Estimated by a model fitted to DFT

Au (111)/Ta₂O₅ (111) was studied in surrogate r2SCAN+rVV10 (remark: this method failed a lab check: a work of adhesion's change between two substrates), where its W_sep equals 0.5 J m⁻².

Within surrogate r2SCAN+rVV10, Fm-3m Pd(111) on Cmcm Zr3AlN(001) is found to have a W_sep of 4.65 J m⁻².

Be (0001)/C49-type TiSi₂ (001) was studied in surrogate r2SCAN+rVV10 (remark: this method has passed no lab check, and failed one on pairs that react), where its W_sep equals 2.42 J m⁻².

C2/m NbSb2(10-1) on I41/amd Sn(101) was studied in surrogate r2SCAN+rVV10, where its W_sep equals 0.94 J m⁻².

Within surrogate r2SCAN+rVV10, a Pnma AlO₂H (100)/P4/nmm BaZrN₂ (001) stack is found to have a W_sep of 0.7 J m⁻².

Within surrogate r2SCAN+rVV10, a Pa3̄ CoS₂ (100)/Pm3̄m TiIr₃ (100) stack is found to have a W_sep of 3.41 J m⁻².

Within surrogate r2SCAN+rVV10, an I4/mcm Zr₂Ni (211)/Pm3̄m MgAu (110) stack is found to have a W_sep of 2.74 J m⁻².

Within surrogate r2SCAN+rVV10, a P6/mmm NbB₂ (101̄1)/P6₃/mmc NiAs (101̄1) stack is found to have a W_sep of 2.54 J m⁻².

Within surrogate r2SCAN+rVV10, a P6̄m2 TaN (101̄0)/P4₂/nmc ZrO₂ (001) stack (remark: this method failed a lab check: work of separation) is found to have a W_sep of 0.8 J m⁻².

Within surrogate r2SCAN+rVV10, an I4/mmm WSi₂ (101)/I4/mcm Zr₂Si (101) stack is found to have a W_sep of 3.76 J m⁻².

an Im3̄m W (100)/Imm2 SrSi₆N₈ (100) stack was studied in surrogate r2SCAN+rVV10 (remark: this method failed a lab check: work of separation), where its W_sep equals 3.62 J m⁻².

an I4/mmm TiAl₃ (001)/Pna2₁ CdP₂ (110) stack was studied in surrogate r2SCAN+rVV10 (remark: this method failed a lab check: work of separation), where its W_sep equals 1.91 J m⁻².